FeNiLaGe2 (I-4m2) was studied in ML-DFT (r2SCAN), where its imaginary part of the interband dielectric function at 1 eV equals 26. Pd2Hf3C (Cmmm) was studied in ML-DFT (r2SCAN), where its imaginary part of the interband dielectric function at 1 eV equals 28. WPd3V2 (P4/nmm) was studied in ML-DFT (r2SCAN), where its imaginary part of the interband dielectric function at 1 eV equals 52. CrPbSc (Imma) was studied in ML-DFT (r2SCAN), where its imaginary part of the interband dielectric function at 1 eV equals 27. Within ML-DFT (r2SCAN), Fe2WCr (P4/mmm) is found to have an imaginary part of the interband dielectric function at 1 eV of 52. Within ML-DFT (r2SCAN), Pt2PdMn (I4/mmm) is found to have an imaginary part of the interband dielectric function at 1 eV of 53. Within ML-DFT (r2SCAN), GaTi4N2 (Cmcm) is found to have an imaginary part of the interband dielectric function at 1 eV of 33. Within ML-DFT (r2SCAN), Nb3YMg4C8 (R-3m) is found to have an imaginary part of the interband dielectric function at 1 eV of 15.